Surrogate-model predictions

P-62m TaN(11-20) on Pnma YAlO3(001) was studied in ML-predicted r²SCAN+rVV10 (remark: this method failed a lab check: work of separation), where its interfacial work of separation equals 1.7 J m⁻². a HfB12(110)/SrMg(110) junction was studied in ML-predicted r²SCAN+rVV10, where its interfacial work of separation equals 2.9 J m⁻². Within ML-predicted r²SCAN+rVV10, an AlB2(10-12)/Ta2C(01-11) junction is found to have an interfacial work of separation of 3.3 J m⁻². a Mo2B(001)/Cu3Au(100) junction was studied in ML-predicted r²SCAN+rVV10, where its interfacial work of separation equals 4.5 J m⁻².